Output of a DFT surrogate for real and hypothetical materials:

ML-r2SCAN run on NiHo2O4(110) surface (space group P4122, no. 91) (remark: 4f levels left out) finished: VBM depth below vacuum = 4.23 eV
ML-r²SCAN+rVV10 run on Mn2TiO4 (space group Pnma), (101) surface finished: VBM depth below vacuum = 4.39 eV
ML-r²SCAN+rVV10 run on Zn2O(NO3)F(010) surface (space group Fdd2, no. 43) finished: VBM depth below vacuum = 7.28 eV
ML-r2SCAN run on RbSeO2F(10-2) surface (space group P21/m, no. 11) finished: VBM depth below vacuum = 6.27 eV
ML-r²SCAN+rVV10 run on ZnAl2GeAs4(102) surface (space group I-42m, no. 121) finished: VBM depth below vacuum = 5.35 eV
ML-r²SCAN+U run on NaYCuPdO4(10-11) surface (space group P3, no. 143) finished: VBM depth below vacuum = 4.34 eV
ML-r2SCAN run on AgCrGeS3(100) surface (space group Fmm2, no. 42) finished: VBM depth below vacuum = 5.38 eV
ML-r2SCAN run on Ca8PtHf7O24(10-12) surface (space group P-3m1, no. 164) finished: VBM depth below vacuum = 4.56 eV
ML-r2SCAN run on Co2ScO4(001) surface (space group Imma, no. 74) finished: VBM depth below vacuum = 4.91 eV
ML-r²SCAN+rVV10 run on LiTaSe2(11-20) surface (space group R3m, no. 160) finished: VBM depth below vacuum = 4.17 eV
ML-r²SCAN+rVV10 run on NaMn2I5(10-1) surface (space group C2, no. 5) finished: VBM depth below vacuum = 6.29 eV
ML-r²SCAN+rVV10 run on RbNdSe2(10-14) surface (space group R-3m, no. 166) (remark: 4f levels left out) finished: VBM depth below vacuum = 4.76 eV
ML-r2SCAN run on Ag2MgSiS4(032) surface (space group Pc, no. 7) finished: VBM depth below vacuum = 5.97 eV
ML-r2SCAN run on Ca4As2O9 (space group R-3c), (10-11) surface finished: VBM depth below vacuum = 5.28 eV
ML-r2SCAN run on MgBAsO5(11-3) surface (space group P21/c, no. 14) finished: VBM depth below vacuum = 7.42 eV
ML-r²SCAN+U run on SrNiO2 (space group R-3m), (10-14) surface finished: VBM depth below vacuum = 3.57 eV